ML estimates.

Pt3GaSi5 (space group Imm2) / ML-r2SCAN / (ρλ)_max (worst transport axis) 22.6 ×10⁻¹⁶ Ω m²
HgPdCuSb2 (space group P4/nmm, No. 129) / ML-r2SCAN / (ρλ)_max (worst transport axis) 20.9 ×10⁻¹⁶ Ω m²
Eu4Ti3GaHgO2 (space group C222, No. 21) / ML-r2SCAN / (ρλ)_max (worst transport axis) 91 ×10⁻¹⁶ Ω m²
V5Ge4Mn (space group P4/mmm, No. 123) / ML-r2SCAN / (ρλ)_max (worst transport axis) 48.8 ×10⁻¹⁶ Ω m²
PtGaSe (space group Pmn2_1, No. 31) / ML-r2SCAN / (ρλ)_max (worst transport axis) 63 ×10⁻¹⁶ Ω m²
ZrAu6Cu5 (space group Cmmm, No. 65) / ML-r2SCAN / (ρλ)_max (worst transport axis) 18.8 ×10⁻¹⁶ Ω m²
Pd7P4 (space group P21212) / ML-r2SCAN / (ρλ)_max (worst transport axis) 34.7 ×10⁻¹⁶ Ω m²
MgAg2In (space group P4/mmm, No. 123) / ML-r2SCAN / (ρλ)_max (worst transport axis) 12.5 ×10⁻¹⁶ Ω m²
Y2CoPtSi4 (space group Amm2, No. 38) / ML-r2SCAN / (ρλ)_max (worst transport axis) 36.3 ×10⁻¹⁶ Ω m²
CaSb4Zn9 (space group I4/mcm, No. 140) / ML-r2SCAN / (ρλ)_max (worst transport axis) 77 ×10⁻¹⁶ Ω m²
Sc4Ni9Sn2Pd3 (space group Pnma) / ML-r2SCAN / (ρλ)_max (worst transport axis) 37.1 ×10⁻¹⁶ Ω m²
Ni2RuPtAl4 (space group R-3m, No. 166) / ML-r2SCAN / (ρλ)_max (worst transport axis) 13.4 ×10⁻¹⁶ Ω m²